Estimates, from a fitted model

# ML-estimated bulk modulus B [GPa]
Ba2MnO4 | 89
MnAs2O4 | 43.5
RbMn2O4 (space group Pnma, orthorhombic) | 80
TeS | 17.0
Re6.79Fe0.21B3 | 388
HgN2 (space group Pa-3, cubic) | 29.0
Ba2Al17 | 61
Sn0.9Pb0.1Cl4 (space group P2/c, monoclinic) | 9.1